Estimates for ideal, clean interfaces

{"compound": "CrB4 (100) [Pnnm]/ThOS (001) [P4/nmm] interface", "method": "estimated r²SCAN+rVV10", "remark": "this method failed a lab check: work of separation", "work of separation [J/m²]": 2.39}